# Approximate values from a learned model for possibly hypothetical materials (not simulated directly)

Within ML-r²SCAN, Fe2Hf2O7 (P21/c) is found to have a low-frequency dielectric constant of 18.7.